Properties predicted by machine learning for real and hypothetical materials (not simulated directly)

Mg3Rh3Ge (R-3m), Ge migration by the interstitial mechanism, path: the easiest; ML-r2SCAN on a learned potential's paths; activation energy for migration: 1.00 eV
hexagonal Tb(0001)/cubic V<sub>3</sub>Ge(100); ML-r2SCAN+rVV10 (remark: this method failed a lab check); work of separation: 3.13 J/m2
K(110)/Al<sub>2</sub>SiO<sub>5</sub>(001) interface; ML-r2SCAN+rVV10 (remark: this method failed a lab check); work of separation: 0.89 J/m2
ZrO<sub>2</sub> with a Mo<sub>3</sub>Cr overlayer, interfacial oxygen 2 nm⁻²; ML-r²SCAN (remark: a learned potential made the glass); unrelaxed work of adhesion: 3.02 J/m2
trigonal BaCd<sub>2</sub>Se<sub>3</sub> (P-3m1); ML-r2SCAN+rVV10; modulus of rigidity: 22.8 GPa
CuPd(110)/ZnTiO<sub>3</sub>(0001) interface; ML-r2SCAN+rVV10 (remark: this method failed a lab check); work of separation: 1.28 J/m2
CoSi on 3C-SiC(110); ML-r²SCAN; interfacial energy: 2.64 J/m2
amorphous Ta89B11 oxide; ML-r²SCAN (remark: a learned potential made the glass); total dielectric constant (electronic + ionic): 17.5
Ni16FeSb15 (I-43m); ML-r2SCAN, quasi-harmonic to first order; r2SCAN-calculated average linear thermal expansivity at T = 300 K: 12.8 10⁻⁶/K
cubic SiC<sub>2</sub>N<sub>4</sub>(100) on a cubic PbS(100) substrate; ML-r2SCAN+rVV10 with HSE06 band edges; valence-band offset (SiC<sub>2</sub>N<sub>4</sub> minus PbS): -2.32 eV
LaSb15O24 (Pm); ML-r2SCAN, averaged at 300 K, over all directions; mean hole effective mass m<sub>h</sub>*: 6.3 m0
Rb2NiPt2S4 (Fmmm); ML-r2SCAN+rVV10; modulus of rigidity: 13.5 GPa
orthorhombic BiHfCl<sub>7</sub> (Pmc2<sub>1</sub>); ML-G0W0 with spin-orbit coupling; predicted E<sub>g</sub>: 5.21 eV
Rb8HBr4F3 (P1); ML-r2SCAN+rVV10; enthalpy of formation: -2.11 eV atom⁻¹
monoclinic Ba<sub>2</sub>Ag<sub>2</sub>IrO<sub>6</sub> (C2/m); ML-r²SCAN; predicted E<sub>g</sub>: 0.63 eV
tetragonal YMo<sub>6</sub>Se<sub>8</sub>(101) slab (P4/mnc); ML-r²SCAN; E<sub>vac</sub> − E<sub>F</sub>: 4.99 eV